ML estimates.

[ML-r²SCAN+rVV10 with HSE06 band edges] Ru (0001)/LaInO3 (100): electron barrier height = 1.5 eV
[ML-r²SCAN+rVV10 with HSE06 band edges] RuAl(110) on Nb2O5(100) (B-type pentoxide structure): electron barrier height = 0.6 eV
[ML-r²SCAN+rVV10 with HSE06 band edges] Nb(110) on SnO2(110) (rutile structure): electron barrier height = -0.5 eV
[ML-r²SCAN+rVV10 with HSE06 band edges] AgMg(110) on Y2Si2O7(110) (thortveitite structure): electron barrier height = 1.8 eV
[ML-r²SCAN+rVV10 with HSE06 band edges] Fe (110)/LaScO3 (001): electron barrier height = 1.9 eV
[ML-r²SCAN+rVV10 with HSE06 band edges] Pt3Sn (111)/KBr (110): electron barrier height = 2.9 eV
[ML-r²SCAN+rVV10 with HSE06 band edges] Au (111)/MgSiN2 (100): electron barrier height = 3.7 eV
[ML-r²SCAN+rVV10 with HSE06 band edges] La (001)/LaScO3 (010): electron barrier height = 1.6 eV
[ML-r²SCAN+rVV10 with HSE06 band edges] Ag (001)/LiTaO3 (11−20): electron barrier height = 1.1 eV
[ML-r²SCAN+rVV10 with HSE06 band edges] Pd (111)/SnO (001): electron barrier height = -0.1 eV
[ML-r²SCAN+rVV10 with HSE06 band edges] Cd(0001) on SiO2(101) (α-cristobalite structure): electron barrier height = 3.3 eV
[ML-r²SCAN+rVV10 with HSE06 band edges] Zn (0001)/LiYF4 (112): electron barrier height = 3.8 eV
[ML-r²SCAN+rVV10 with HSE06 band edges] Ru (0001)/CdF2 (111): electron barrier height = 0.6 eV
[ML-r²SCAN+rVV10 with HSE06 band edges] Os (0001)/LaPO4 (001): electron barrier height = 3.5 eV
[ML-r²SCAN+rVV10 with HSE06 band edges] Pb (111)/Sn-terminated SrSnO3 (010): electron barrier height = 0.7 eV
[ML-r²SCAN+rVV10 with HSE06 band edges] Na (110)/CaWO4 (112): electron barrier height = 0.5 eV
[ML-r²SCAN+rVV10 with HSE06 band edges] Cu (001)/polar orthorhombic hafnia-type ZrO2 (110): electron barrier height = 2.1 eV
[ML-r²SCAN+rVV10 with HSE06 band edges] Al(001) on Li2O(110) (antifluorite structure): electron barrier height = 2.6 eV
[ML-r²SCAN+rVV10 with HSE06 band edges] Ru (0001)/Si2N2O (110): electron barrier height = 4.2 eV
[ML-r²SCAN+rVV10 with HSE06 band edges] Hf (0001)/BeO (10−10): electron barrier height = 4.7 eV
[ML-r²SCAN+rVV10 with HSE06 band edges] Co (0001)/LaAlO3 (10−14): electron barrier height = 1.6 eV
[ML-r²SCAN+rVV10 with HSE06 band edges] Cd (0001)/K-terminated KMgF3 (001): electron barrier height = 4.8 eV
[ML-r²SCAN+rVV10 with HSE06 band edges] CuZn (110)/LaOBr (001): electron barrier height = 1.9 eV
[ML-r²SCAN+rVV10 with HSE06 band edges] V (110)/LiYF4 (112): electron barrier height = 3.5 eV